| Formula | Symmetry | Functional | me* along c [m_e] |
|---|---|---|---|
| I1 P5 Sr8 | I-4 | ML-r2SCAN+rVV10 | 0.58 |
| orthorhombic PrGaO3 | - | ML-r2SCAN | 0.44 |
| ordered Cd0.8Hg0.2S | R3m | ML-r2SCAN | 0.146 |
| Al1 Ca1 Cs1 F6 | Imma | ML-r2SCAN | 0.54 |